Estimates for ideal, clean interfaces

Pm-3m NbIr3(111) on Pm-3m ZrIr3(100) by ML-r2SCAN+rVV10 → work of separation 5.4 J/m²